Estimated by a model fitted to DFT

With surrogate r2SCAN+rVV10, we obtain for a film of fluorite-type NiSi₂(111) on trigonal SiTe₂(011̄1) a work per unit area to separate the interface into two free surfaces of 0.89 J/m². Calculations on a film of cubic LaP(100) on trigonal Hf₂N₂S(0001) with surrogate r2SCAN+rVV10 yield a work per unit area to separate the interface into two free surfaces of 1.04 J/m². Calculations on a film of cubic NiAl(110) on cubic SrF₂(111) with surrogate r2SCAN+rVV10 (remark: this method failed a lab check: work of separation) yield a work per unit area to separate the interface into two free surfaces of 0.48 J/m². With surrogate r2SCAN+rVV10, we obtain for a film of cubic BAs(110) on orthorhombic Ag₂SeO₄(011) a work per unit area to separate the interface into two free surfaces of 1.12 J/m². Calculations on a film of tetragonal Hf₂Si(001) on tetragonal K₂UO₄(001) with surrogate r2SCAN+rVV10 (remark: this method failed a lab check: work of separation) yield a work per unit area to separate the interface into two free surfaces of 1.38 J/m². Calculations on a film of L10 NbIr(101) on cubic YPd₃(111) with surrogate r2SCAN+rVV10 yield a work per unit area to separate the interface into two free surfaces of 4.06 J/m². With surrogate r2SCAN+rVV10, we obtain for a film of orthorhombic Si₂N₂O(010) on rhombohedral TlBiTe₂(101̄4) a work per unit area to separate the interface into two free surfaces of 1.21 J/m². With surrogate r2SCAN+rVV10, we obtain for a film of cubic CoSi(111) on zircon-type CaCrO₄(110) (remark: this method failed a lab check: work of separation) a work per unit area to separate the interface into two free surfaces of 1.48 J/m².